ML-r²SCAN predicts that the (001) surface of PtAuZn2 (space group I4/mmm) has an E<sub>vac</sub> − E<sub>F</sub> of 4.3 eV. ML-r²SCAN gives ordered MgIn<sub>0.75</sub>Ga<sub>0.25</sub> (space group Pmma) a plasma energy ħω_p of 8.0 eV. an ML model of a learned potential predicts that a-Al<sub>0.62</sub>Si<sub>0.38</sub>O<sub>x</sub>N<sub>y</sub> (N/(N+O) = 0.08) has a ρ<sub>mass</sub> of 2.7 g/cc. ML-r²SCAN gives Au<sub>15</sub>AsSn<sub>4</sub> (space group P4/mmm) a plasma energy ħω_p of 5.5 eV. ML-GGA-PBEsol gives the MgNbB<sub>4</sub> (10-12) surface (space group P6/mmm) an E<sub>vac</sub> − E<sub>F</sub> of 4.3 eV. ML-r²SCAN predicts that Al and Sc on each other's sites in Sc<sub>3</sub>AlO<sub>6</sub> (space group R-3) (charge: 0) has a site-exchange energy for two neighboring atoms of 1.1 eV. ML-r2SCAN+rVV10 with HSE06 band edges predicts that a substitutional vanadium impurity at the Mg site in ordered Mg<sub>0.5</sub>Hg<sub>0.5</sub>Se (space group P-4m2) (remark: further charges may be stable) has a charge-state transition level (0/-) referenced to the VBM of 2.0 eV. ML-r2SCAN with HSE06's shift predicts that a-Si<sub>0.49</sub>B<sub>0.31</sub>Al<sub>0.15</sub>Na<sub>0.05</sub>O<sub>1.695</sub> (remark: a learned potential made the glass; this method failed a lab check) has a predicted band gap energy by the Tauc method of 7.4 eV.